{"compound": "La2Hf9Ga24Ru2Pt6", "space_group": "C2/m", "method": "ML-DFT-r2SCAN", "energy of the lowest-lying plasmon [eV]": 15.5}
{"compound": "Sc5Au6Ga", "space_group": "Immm", "method": "ML-DFT-r2SCAN", "energy of the lowest-lying plasmon [eV]": 12.1}
{"compound": "CoNiCu6", "space_group": "P4/mmm", "method": "ML-DFT-r2SCAN", "energy of the lowest-lying plasmon [eV]": 10.4}
{"compound": "Rh3Zn7", "space_group": "C2/m", "method": "ML-DFT-r2SCAN", "energy of the lowest-lying plasmon [eV]": 14.6}
{"compound": "Cr2Te", "space_group": "C2/m", "method": "ML-DFT-r2SCAN", "energy of the lowest-lying plasmon [eV]": 17.4}
{"compound": "Zr2IrPt5", "space_group": "Pbam", "method": "ML-DFT-r2SCAN", "energy of the lowest-lying plasmon [eV]": 12.8}
{"compound": "Ti5CO4", "space_group": "Immm", "method": "ML-DFT-r2SCAN", "energy of the lowest-lying plasmon [eV]": 7.7}
{"compound": "La3Hf3In6Ag2", "space_group": "Cm", "method": "ML-DFT-r2SCAN", "energy of the lowest-lying plasmon [eV]": 12.4}
{"compound": "K4Tl8Hg6Po3Te2Se", "space_group": "P-42m", "method": "ML-r2SCAN+rVV10", "energy of the lowest-lying plasmon [eV]": 9.4}
{"compound": "ThNiGe2", "space_group": "Cmcm", "method": "ML-DFT-r2SCAN", "energy of the lowest-lying plasmon [eV]": 16.0}
{"compound": "Ca2RePt3Si4", "space_group": "P-4m2", "method": "ML-DFT-r2SCAN", "energy of the lowest-lying plasmon [eV]": 17.9}
{"compound": "ZrSrPdCu", "space_group": "F-43m", "method": "ML-DFT-r2SCAN", "energy of the lowest-lying plasmon [eV]": 11.0}